{"compound": "Cl16 Hg3 K10", "space_group": "I4/m, tetragonal", "method": "ML-r2SCAN+rVV10", "shear modulus G [GPa]": 8.5}
{"compound": "Al0.125Ga0.875As0.75Sb0.25/Ga0.4375Al0.5625Sb heterojunction on In0.25Al0.75Sb(001)", "method": "ML-HSE06 + spin-orbit coupling", "remark": "this method failed a lab check", "band offset VBM(first layer) − VBM(second layer) [eV]": 0.14}
{"compound": "As2 In3 Y7(111)", "space_group": "Cmmm, orthorhombic", "method": "ML-DFT (r2SCAN)", "ΔE_H* (r2SCAN) [eV]": -1.13}
{"compound": "K3 Mo2 O24 Tl3 U4", "space_group": "P21/c, monoclinic", "system": "temperature: 300", "method": "ML-DFT (r2SCAN)", "r2SCAN-BTE orientationally averaged lattice thermal conductivity at 300 K in the isotopically pure limit [W m-1 K-1]": 0.69}
{"compound": "film of Ta3Fe on a-Al2O3", "method": "ML-DFT (r2SCAN)", "remark": "a learned potential made the glass; this method failed a lab check", "eWF [eV]": 3.86}
{"compound": "Au3 Nb1 Te4", "space_group": "P-43m, cubic", "system": "Au self-interstitial (Au_i)", "method": "ML-hybrid DFT (HSE06)", "remark": "further charges may be stable", "E(0/−) - E_VBM [eV]": 1.18}
{"compound": "Cu6AgSn2", "space_group": "P42/mnm", "system": "Cu migration by the vacancy mechanism, path: the easiest", "method": "ML-r2SCAN on a learned potential's paths", "migration energy [eV]": 0.48}
{"compound": "stack of two Bi monolayers", "method": "ML-r2SCAN+rVV10", "remark": "this method failed a lab check", "work of separation W_sep [J/m²]": 0.374}